Compound, Method, Remark, Electron barrier height [eV]
Cmcm ZrSi2(010)/P-3m1 HfSe2(0001), ML-r2SCAN+rVV10 with HSE06 band edges, this method failed a lab check, 0.13
Pmmn Ag3Sn(100)/F-43m CdSe(110), ML-r2SCAN+rVV10 with HSE06 band edges, this method failed a lab check, 0.05
Fm-3m Au(110)/Fm-3m NaCl(110), ML-r2SCAN+rVV10 with HSE06 band edges, this method failed a lab check, 3.04
Fm-3m Ag(111)/R-3m GaGeTe(0001), ML-r2SCAN+rVV10 with HSE06 band edges, this method failed a lab check, 0.14
Fm-3m Ir(100)/Pm-3m LaAlO3(110), ML-r2SCAN+rVV10 with HSE06 band edges, this method failed a lab check, 1.66
I4/mmm SrGa4(101)/Fm-3m NaF(100), ML-r2SCAN+rVV10 with HSE06 band edges, this method failed a lab check, 2.43
Fm-3m Al(100) on F-43m VFeSb(100), ML-r2SCAN+rVV10 with HSE06 band edges, this method failed a lab check, 0.55
I4/mcm W5Si3(101)/P4/nmm NdSF(001), ML-r2SCAN+rVV10 with HSE06 band edges, this method failed a lab check; 4f levels left out, -0.17
Pm-3m BaNbO3(100)/Fd-3m C(110), ML-r2SCAN+rVV10 with HSE06 band edges, this method failed a lab check, 4.04
P63/mcm Sc5Ge3(10-10) on I-4 InPS4(100), ML-r2SCAN+rVV10 with HSE06 band edges, this method failed a lab check, 1.42
I4/mmm TiH2(101)/R-3 CaMgC2O6(10-14), ML-r2SCAN+rVV10 with HSE06 band edges, this method failed a lab check, 2.62
Fm-3m LaMg3(111)/P2_1/c As2Se3(010), ML-r2SCAN+rVV10 with HSE06 band edges, this method failed a lab check, 1.07
R-3m Ti8C5(01-15)/I4/mmm Rb2HgO2(001), ML-r2SCAN+rVV10 with HSE06 band edges, this method failed a lab check, 0.97
P6/mmm TaB2(10-11)/P6_3/mmc GaSe(0001), ML-r2SCAN+rVV10 with HSE06 band edges, this method failed a lab check, 0.34
Fm-3m Co2MnSn(110)/Fm-3m AgCl(100), ML-r2SCAN+rVV10 with HSE06 band edges, this method failed a lab check, 0.83
Imma BaAg2(112)/P4_2/nmc HfO2(101), ML-r2SCAN+rVV10 with HSE06 band edges, this method failed a lab check, 1.60
Im-3m W(110)/F-43m ErNiSb(100), ML-r2SCAN+rVV10 with HSE06 band edges, this method failed a lab check; 4f levels left out, 0.21
P6/mmm YbSi2(11-20)/R-3m Bi2Te3(0001), ML-r2SCAN+rVV10 with HSE06 band edges, this method failed a lab check, -0.88
"Fm-3m Pt(110) on R-3m MgCN2(11-20), fit 4", ML-r2SCAN+rVV10 with HSE06 band edges, this method failed a lab check, 3.04
P63/mmc Zr(0001) on P3121 BaHgO2(0001), ML-r2SCAN+rVV10 with HSE06 band edges, this method failed a lab check, 0.65
Cmcm Nb2B3(010)/Fm-3m RbH(100), ML-r2SCAN+rVV10 with HSE06 band edges, this method failed a lab check, 0.10
I4/mmm NbGa3(001) on Fm-3m Zn2Si(111), ML-r2SCAN+rVV10 with HSE06 band edges, this method failed a lab check, 0.42
Fm-3m Al(100)/R-3m GeSb2Te4(0001), ML-r2SCAN+rVV10 with HSE06 band edges, this method failed a lab check, -0.06
P42/mnm V8N(100) on P-421m BaS3(100), ML-r2SCAN+rVV10 with HSE06 band edges, this method failed a lab check, 1.27
Fm-3m ZrN(100) on Pm-3m K3AuO(100), ML-r2SCAN+rVV10 with HSE06 band edges, this method failed a lab check, -0.11
Fm-3m Al(110)/I4/mmm Ba2HfS4(001), ML-r2SCAN+rVV10 with HSE06 band edges, this method failed a lab check, -0.65
P4/mmm FePd(100)/C2/m Ga2O3(100), ML-r2SCAN+rVV10 with HSE06 band edges, this method failed a lab check, 0.10
Fd-3m LaRu2(111)/P-3m1 SrMg2N2(0001), ML-r2SCAN+rVV10 with HSE06 band edges, this method failed a lab check, 1.24
I4/mcm Mo5Si3(110)/R-3c LaAlO3(0001), ML-r2SCAN+rVV10 with HSE06 band edges, this method failed a lab check, 1.14
"P4/mmm TiAl(110)/P6_3mc MgTe(10-10), fit 2", ML-r2SCAN+rVV10 with HSE06 band edges, this method failed a lab check, 1.43
I4/mmm ZrAl3(001) on R-3m Sb2Te3(0001), ML-r2SCAN+rVV10 with HSE06 band edges, this method failed a lab check, -0.20
I41/amd YSi2(103) on P212121 GeF2(011), ML-r2SCAN+rVV10 with HSE06 band edges, this method failed a lab check, 2.25